These calculated values have been blurred a little, so none is exact

{"formula": "α-quartz SiO₂", "case": "Ga on the Si site next to Mg on the Si site (GaSi–MgSi)", "xc": "approximate hybrid DFT (HSE06)", "binding energy of the complex for (Ga_Si-Mg_Si)²⁻ formed from Ga_Si⁻ + Mg_Si⁻ (positive if bound) [eV]": -0.24}